Machine-learning estimates, not calculations

surrogate HSE06 run on zinc-blende GaAs, Cd in place of one Ga atom next to P at an As site finished: energy gain upon Cd_Ga(-1) + P_As(0) → Cd_Ga–P_As(-1) = 0.13 eV
ML-HSE06 run on Hf0.5Zr0.5O2 in hafnia's polar orthorhombic form, with Hf and Zr in alternate (001) planes, Fe at an interstitial site with substitutional Br on the O site as its nearest neighbour finished: binding energy (positive if they attract) (Br_O(+1) + Fe_i(+4) → Br_O–Fe_i(+5)) = -0.36 eV
ML-estimated HSE06 run on 3C-SiC, substitutional I on the Si site in the first coordination shell of Sn at a site normally held by Si finished: energy lowering upon pairing, I_Si(0) + Sn_Si(0) → I_Si–Sn_Si(0) = -0.05 eV
ML-estimated HSE06 run on monoclinic HfO2 [P21/c], As_Hf substitution next to an extra, interstitial Ni atom finished: charge-conserving binding energy for As_Hf(-1) + Ni_i(0) → As_Hf–Ni_i(-1) = 1 eV
ML-HSE06 run on bixbyite In2O3 [Ia-3], Ge on In's site next to Ge on In's site finished: pair binding energy for a Fermi level at mid-gap = -0.3 eV
ML-HSE06 run on diamond cubic Si [Fd-3m], H_i defect next to interstitial F finished: binding energy with pair and constituents neutral = 2.07 eV
estimated HSE06 run on wurtzite AlN, one Sn atom in place of a host Al atom adjacent to the C_i defect finished: binding energy for Sn_Al(+1) + C_i(0) → Sn_Al–C_i(+1) = 0.29 eV
surrogate HSE06 run on hexagonal La2O3, nearest-neighbor pair of a vacancy on the La site and La replacing an O atom finished: binding energy, neutral complex from neutral partners = 9.46 eV
estimated HSE06 run on litharge-type SnO, nearest-neighbour configuration of K occupying one Sn site and one Lu atom in place of a host Sn atom finished: complex binding energy, K_Sn(-1) + Lu_Sn(-1) + h⁺ → K_Sn–Lu_Sn(-1) = 0.08 eV
ML-predicted HSE06 run on SiGe, ordered as zinc blende (the real alloy is random), gallium at a silicon site paired with substitutional oxygen on the silicon sublattice finished: binding energy of the -1 complex = 0.25 eV
surrogate HSE06 run on anatase (TiO2), substitutional C on the O sublattice paired with Ge replacing a Ti atom finished: charge-conserving binding energy for C_O(+6) + Ge_Ti(0) → C_O–Ge_Ti(+6) = 0.51 eV
ML-estimated HSE06 run on quartz-type GeO2, extra, interstitial H atom paired with a Li interstitial finished: binding energy (positive if they attract) (H_i(+1) + Li_i(+1) → H_i–Li_i(+2)) = -0.64 eV
ML-predicted HSE06 run on bulk hexagonal BN, As on N's site next to O on N's site finished: binding energy (positive if they attract) (Fermi level at the valence band's top) = -0.74 eV
surrogate HSE06 run on α-Al2O3, complex of Be substituting for Al and an Y_Al substitution finished: binding energy (positive if they attract) (Be_Al(0) + Y_Al(0) → Be_Al–Y_Al(0)) = 0.51 eV
ML-estimated HSE06 run on m-ZrO2, Na_i defect in the first coordination shell of a single Li interstitial finished: binding energy (positive if they attract) (Li_i(+1) + Na_i(+1) → Li_i–Na_i(+2)) = -0.01 eV
estimated HSE06 run on zinc-blende GaP [F-43m], Al on Ga's site next to Cd on Ga's site finished: binding energy when E_F lies at mid-gap = 0.04 eV